Estimates, from a fitted model

Columns: ML-estimated static dielectric constant ε_s; ML-estimated highest optical phonon frequency [cm⁻¹]; ML-estimated enthalpy of formation from the elements [eV/at.]
Ti0.2375Mo0.0125Zr0.25Hf0.25Sn0.25O2 is 28 790 -3.15
PbZr0.23Ti0.77O3 is 140 780 -2.56
Sr0.1Hf0.55Pb0.9Ti0.45O3 is 280 770 -2.70
Sr1.6Ca0.4HoNbCe0.018O6.04 (Fm-3m) is 33 820 -3.43
Pd(WO4)2 is 16 970 -1.68
LuBiSe2Te is 47 180 -1.02
Na3AsS2O2 is 7.8 770 -1.42
Tl9ZnAs3Rh2S13 is 24 410 -0.40
K6SmTi2CrO10 is 11 770 -2.62
BaCrFeO4 is 14 750 -2.44
Sc2Fe2Bi2O9 is 23 750 -2.27
Sr5TaN5 (Pbcm) is 16 720 -1.09
NbO6TbTi is 28 860 -3.37
Ce2Co0.06Ni0.94O4.15 is 23 630 -3.12
Ba2YbTaNd0.018O5.4324Au0.6036 is 27 730 -3.10
MgHfTa2O8 (P2/c) is 19 870 -3.32